Neural-network predictions (not first-principles results).

According to ML-DFT (r2SCAN), LuAu₂ScSe₄ (P2₁/c) has a density of 7.76 g/cm³.
At the ML-r2SCAN+U level, VAsWO₈ (P2₁/c) shows a density of 5.44 g/cm³.
At the ML-DFT (r2SCAN) level, ordered Hg₀.₅Zn₀.₅Se₀.₅S₀.₅ (Cc) shows a density of 6.50 g/cm³.
According to ML-r2SCAN+rVV10, Sr3Zn2O5 (I4/m) has a density of 5.47 g/cm³.
According to ML-r2SCAN+rVV10, AcI₂Cl (Cmcm) has a density of 5.59 g/cm³.
At the ML-DFT (r2SCAN) level, VTcPtGa (F4̄3m) shows a density of 12.2 g/cm³.
According to ML-DFT (PBEsol), Mg₂Rh₂C (I4/mmm) has a density of 6.42 g/cm³.
At the ML-DFT (r2SCAN) level, CoIr2Cd (R3m) shows a density of 15.4 g/cm³.
According to ML-DFT (r2SCAN), Cd₂CuO₂F (C2/m) has a density of 6.34 g/cm³.
According to ML-DFT (r2SCAN), Ta₃PdGe₂ (P6̄2m) has a density of 13.2 g/cm³.
According to ML-r2SCANh, BiGa31N32 (Pm-3m) has a density of 7.61 g/cm³.
At the ML-DFT (r2SCAN) level, Hf4CoB2 (P1) shows a density of 12.5 g/cm³.